Learned estimates of DFT results for real and hypothetical materials (not calculations).

According to ML-DFT-r2SCAN, BaIr2PdAl4 (space group R-3m) has an interband contribution to ε2 at 0.75 eV of 34.